barium iridium boride BaIrB (P6<sub>2</sub>22, #180)
functional: ML-r2SCAN
C11: 133 GPa

Sc<sub>11</sub>P<sub>3</sub>O<sub>24</sub> (P1, #1)
functional: ML-r2SCAN
longitudinal elastic wave velocity (v<sub>l</sub>): 8.14 km s⁻¹